{"compound": "MnC₂O₂N₂H₆I₂", "space_group": "P-1, no. 2", "method": "ML-r2SCAN+rVV10", "valence band DOS mass [m_e]": 6.5}
{"compound": "Ba4Cu2WMoO12", "space_group": "P4/m", "method": "ML-r2SCAN", "valence band DOS mass [m_e]": 5.1}
{"compound": "SrCa2MgO4", "space_group": "P-1", "method": "ML-r2SCAN", "valence band DOS mass [m_e]": 3.54}
{"compound": "RbKGeOSe2", "space_group": "C2/m", "method": "ML-r2SCAN+rVV10", "valence band DOS mass [m_e]": 4.4}
{"compound": "ZnCrV4O12", "space_group": "C2", "method": "ML-r2SCAN+U", "valence band DOS mass [m_e]": 6.5}
{"compound": "La₂Se₅Sr₂", "space_group": "P-3m1, no. 164", "method": "ML-r2SCAN+rVV10", "valence band DOS mass [m_e]": 1.49}
{"compound": "CH4MoO3", "space_group": "Pbcm", "method": "ML-r2SCAN+rVV10", "valence band DOS mass [m_e]": 7.0}
{"compound": "Ac₃AlMnTe₇", "space_group": "P6₃, no. 173", "method": "ML-r2SCAN", "valence band DOS mass [m_e]": 2.12}
{"compound": "GaHKP", "space_group": "P3m1, no. 156", "method": "ML-r2SCAN", "valence band DOS mass [m_e]": 2.31}
{"compound": "Ca5Al2Si2N8", "space_group": "Pbcn", "method": "ML-r2SCAN", "valence band DOS mass [m_e]": 2.59}
{"compound": "NaNbSeTe", "space_group": "P6₃mc, no. 186", "method": "ML-r2SCAN", "valence band DOS mass [m_e]": 1.34}
{"compound": "AsBaP", "space_group": "C2, no. 5", "method": "ML-r2SCAN", "valence band DOS mass [m_e]": 1.53}
{"compound": "BeCdS₂", "space_group": "P-1, no. 2", "method": "ML-r2SCAN", "valence band DOS mass [m_e]": 1.68}
{"compound": "Tl2RuCl6", "space_group": "I4/mmm", "method": "ML-r2SCAN+rVV10", "valence band DOS mass [m_e]": 5.5}
{"compound": "La₂SrTe₄", "space_group": "Pmn2₁, no. 31", "method": "ML-r2SCAN+rVV10", "valence band DOS mass [m_e]": 1.16}
{"compound": "CaSe₃Sr", "space_group": "Cmc2₁, no. 36", "method": "ML-r2SCAN", "valence band DOS mass [m_e]": 2.19}
{"compound": "CuF₄Pd", "space_group": "Pnc2, no. 30", "method": "ML-r2SCAN+U", "valence band DOS mass [m_e]": 5.4}
{"compound": "AsTe₂Zn₃", "space_group": "Pbca, no. 61", "method": "ML-r2SCAN+rVV10", "valence band DOS mass [m_e]": 0.98}
{"compound": "In₃N₄Y", "space_group": "Cm, no. 8", "method": "ML-r2SCAN", "valence band DOS mass [m_e]": 3.00}
{"compound": "Cl₃H₂Tb", "space_group": "P6₃/mmc, no. 194", "method": "ML-r2SCAN+rVV10", "valence band DOS mass [m_e]": 3.00}
{"compound": "CeCs₂F₂I₄", "space_group": "C2/m, no. 12", "method": "ML-r2SCAN+rVV10", "valence band DOS mass [m_e]": 2.53}
{"compound": "C₆H₁₂F₄Hg₂N₄", "space_group": "Pc, no. 7", "method": "ML-r2SCAN+rVV10", "valence band DOS mass [m_e]": 4.5}
{"compound": "Rb3NaInGeH9", "space_group": "Fm-3m", "method": "ML-r2SCAN", "valence band DOS mass [m_e]": 1.89}
{"compound": "As₄Hg₃Ni₃O₁₆", "space_group": "P2₁/c, no. 14", "method": "ML-r2SCAN", "valence band DOS mass [m_e]": 7.6}